Machine-learning estimates, not calculations

{"formula": "monoclinic HfO2", "case": "complex of the V_Hf defect and one Mn atom in an interstitial position at nearest-neighbour separation", "xc": "estimated HSE06", "remark": "shallow levels aren't counted", "-3/-4 thermodynamic level (from VBM) [eV]": 5.12}
{"formula": "zinc-blende SiGe", "sg": "F-43m", "case": "nearest-neighbor pair of Bi replacing a Ge atom and As substituting for Si, an ordered alloy", "xc": "estimated HSE06", "binding energy when E_F lies at mid-gap [eV]": -0.39}
{"formula": "litharge-type SnO", "case": "C substituting for O paired with substitutional Cu on the Sn sublattice", "xc": "ML-HSE06", "energy gain upon C_O(+4) + Cu_Sn(+1) → C_O–Cu_Sn(+5) [eV]": 2.07}
{"formula": "β-Si3N4", "case": "B_Si-V_Si pair", "xc": "ML-estimated HSE06", "defect-pair binding energy for B_Si(0) + v_Si(0) → B_Si–v_Si(0) [eV]": 1.29}
{"formula": "silicon", "case": "La_Si–V_Si complex in charge state -1", "xc": "ML-predicted r2SCAN", "migration enthalpy [eV]": 2.67}
{"formula": "LiTaO3", "case": "diffusing As interstitials in the +5 charge state, rhombohedral", "xc": "ML-r2SCAN", "migration barrier [eV]": 2.42}
{"formula": "zinc-blende GaP", "case": "C interstitial, q = -1", "xc": "ML-predicted HSE06", "migration barrier [eV]": 1.06}
{"formula": "4H-SiC", "case": "one In atom in place of a host Si atom and B occupying one C site side by side", "xc": "ML-HSE06", "binding energy (attraction positive) for B_C(-1) + In_Si(-1) → B_C–In_Si(-2) [eV]": -0.85}
{"formula": "hafnon, HfSiO4", "case": "interstitial Be next to interstitial Cl", "xc": "ML-HSE06", "binding energy of the neutral pair [eV]": 1.54}
{"formula": "rock salt ZrN", "case": "diffusion of N-site vanadium via N vacancies", "xc": "ML-r²SCAN", "migration barrier [eV]": 3.92}
{"formula": "wurtzite GaN", "sg": "P63mc", "case": "complex of a W_Ga substitution and a Be_i interstitial", "xc": "ML-estimated HSE06", "remark": "shallow levels aren't counted", "+1/0 thermodynamic level (from VBM) [eV]": 3.16}
{"formula": "wurtzite AlN", "case": "Mn_Al-S_N complex", "xc": "surrogate HSE06", "energy gain upon Mn_Al(+1) + S_N(+1) → Mn_Al–S_N(+2) [eV]": -0.17}
{"formula": "β-Ga2O3", "case": "nearest-neighbor pair of Fe at a Ga site and substitutional B on the Ga sublattice", "xc": "ML-predicted HSE06", "remark": "shallow levels aren't counted", "location of ε(+1/0) above the valence band edge [eV]": 0.8}
{"formula": "monoclinic ZrO2", "case": "Al on Zr's site next to interstitial Fe", "xc": "estimated HSE06", "remark": "shallow levels aren't counted", "0/-1 thermodynamic level below the CBM [eV]": 1.1}
{"formula": "ZnTe", "sg": "F-43m", "case": "Sn on Zn's site next to interstitial O", "xc": "ML-HSE06", "binding energy (Fermi level at the valence band's top) [eV]": 0.1}
{"formula": "TaC", "sg": "Fm-3m", "case": "Bi_Ta bound to a nearest-neighbour Ta vacancy, rock-salt", "xc": "ML-estimated r2SCAN", "kinetic barrier to long-range diffusion [eV]": 4.88}
{"formula": "ZnO", "sg": "P63mc", "case": "Pd migration by the interstitial mechanism, wurtzite, charge +3", "xc": "estimated r2SCAN", "migration barrier [eV]": 0.93}
{"formula": "garnet Y3Al5O12", "case": "Br_int in the +3 charge state", "xc": "ML-estimated HSE06", "migration barrier [eV]": 1.46}
{"formula": "alpha-quartz SiO2", "sg": "P3221", "case": "complex of the Na interstitial and interstitial F at nearest-neighbour separation", "xc": "surrogate HSE06", "binding energy (positive if they attract) (F_i(-1) + Na_i(-1) → F_i–Na_i(-2)) [eV]": -0.08}
{"formula": "In0.5Ga0.5As, with In and Ga in alternate (001) planes (the real alloy is mostly random)", "case": "indium vacancy beside a P_As substitution", "xc": "ML-HSE06", "remark": "shallow levels aren't counted", "transition level for -1/-2 relative to the VBM [eV]": 0.51}
{"formula": "α-Al2O3", "case": "complex of Si substituting for Al and a single Be atom replacing Al at nearest-neighbour separation", "xc": "surrogate HSE06", "defect-pair binding energy for Be_Al(-1) + Si_Al(-1) → Be_Al–Si_Al(-2) [eV]": 0.02}
{"formula": "diamond", "case": "-2 state of interstitial O", "xc": "ML-r2SCAN", "energy barrier for diffusion (excluding formation) [eV]": 2.39}
{"formula": "wurtzite BeO", "case": "P on O's site next to a vacancy of O", "xc": "surrogate HSE06", "remark": "shallow levels aren't counted", "ε(+4/+3) − E_V [eV]": 0.4}
{"formula": "zinc-blende GaAs", "sg": "F-43m", "case": "Re on Ga's site next to Sb on Ga's site", "xc": "ML-estimated HSE06", "binding energy (positive if they attract) (between neutral defects) [eV]": 0.73}